README: all listed values are machine-learned estimates of what the stated method would give and should not be cited as calculations or measurements. Some random noise has been added.

ML-predicted r2SCAN predicts the segregation energy (final minus initial energy as the dopant leaves the semiconductor interior for the best interface site) for a single Na interstitial placed at the Pd2Ge (Fe2P type)-on-Si(111) interface (remark: an idealized interface) to be -1.02 eV.
With exchange and correlation described by ML-predicted r2SCAN, the segregation energy (energy change on moving the dopant from inside the semiconductor to its most stable interface site) for the Nb3Ge/Si(001) interface with substitutional Al on the Si site (remark: an idealized interface) is -1.4 eV.
The ML-predicted r2SCAN number for the dopant segregation energy (best interface site relative to the semiconductor interior, negative if the interface is preferred) of Co at an interstitial site at the interface of SiGe(110) with an overlayer of Cr (remark: an idealized interface) is about -2.33 eV.
Here the bulk-to-interface segregation energy for an interface between amorphous Si0.6Ca0.4O1.16N0.29 and SiGe(001) containing one S atom in an interstitial position (remark: an idealized interface; a learned potential made the glass) is given by ML-predicted r2SCAN as about -0.6 eV.
